crystal  functional  interfacial energy [J m⁻²]
Er₅Ga₃ on a 6H-SiC (0001) substrate  ML-r²SCAN  1.3